Learned estimates of DFT results (not calculations).

ML-DFT (r2SCAN) run on Sn8Pt2In3 in #65 finished: reflectivity at the dip wavelength = 68 %
ML-DFT (r2SCAN) run on Sr4Ca6ScGa4Pd5 in #115 finished: reflectivity at the dip wavelength = 39 %
ML-DFT (r2SCAN) run on Sr2Pt3AuAs4 in #141 finished: reflectivity at the dip wavelength = 36 %
ML-DFT (r2SCAN) run on Mg3Ti8CuPt36 in #2 finished: reflectivity at the dip wavelength = 60 %